Values estimated by a neural network for possibly hypothetical materials.

formula & space group & system & functional & surface energy per unit area [J m⁻²] \\
\hline
BaCaFe4O8 & P-31m & (0001) surface & ML-r2SCAN+U & 1.1 \\
tetragonal Pa$_2$Pd$_3$AuSn$_4$(0 0 1) surface & P$\bar{4}$m2 & - & ML-DFT (r2SCAN) & 1.1 \\